Properties predicted by machine learning for materials that may not exist (not calculations).

ML-r2SCAN+rVV10 run on C6H5BrN2O2 [P-1, triclinic] finished: elastic stiffness C66 = 7.3 GPa
ML-r2SCAN meta-GGA run on Ni2Sc3Am2N3 [I4/mmm, tetragonal] finished: elastic stiffness C66 = 96.1 GPa
ML-r2SCAN meta-GGA run on ZnTiSiO5 [Cc] finished: elastic stiffness C66 = 60.0 GPa
ML-r2SCAN meta-GGA run on ZrFe6Ge [P4/mmm, tetragonal] finished: elastic stiffness C66 = 56.9 GPa
ML-r2SCAN meta-GGA run on Mn2CoSi3 [Cm, monoclinic] finished: elastic stiffness C66 = 122.8 GPa
ML-r2SCAN meta-GGA run on La2Al4InSn3 [P-4m2, tetragonal] finished: elastic stiffness C66 = 26.5 GPa
ML-r2SCAN meta-GGA run on La2AgGa [P4/mmm, tetragonal] finished: elastic stiffness C66 = 28.4 GPa
ML-r2SCAN meta-GGA run on Y3Sc3Si2Ni3 [Cmmm] finished: elastic stiffness C66 = 45.2 GPa
ML-r2SCAN+rVV10 run on Sr2CaPt3Bi4 [P-4m2, tetragonal] finished: elastic stiffness C66 = 21.3 GPa
ML-r2SCAN+U+rVV10 run on Ni2Ge3O8 [Cmce, orthorhombic] finished: elastic stiffness C66 = 65.5 GPa
ML-r2SCAN meta-GGA run on Y3Ga4Ge2 [C2/m, monoclinic] finished: elastic stiffness C66 = 65.1 GPa
ML-r2SCAN meta-GGA run on Mn4V2Ga5 [P2/m] finished: elastic stiffness C66 = 75.2 GPa
ML-r2SCAN meta-GGA run on AuTiPt6 [P4/mmm] finished: elastic stiffness C66 = 100.8 GPa
ML-r2SCAN meta-GGA run on ordered CaMg0.5Zn0.5 [P4/mmm, tetragonal] finished: elastic stiffness C66 = 26.9 GPa
ML-r2SCAN meta-GGA run on KMo2BiO8 [P-1, triclinic] finished: elastic stiffness C66 = 22.5 GPa
ML-r2SCAN+rVV10 run on C26H22CuAs4O10 [P-1] finished: elastic stiffness C66 = 9.0 GPa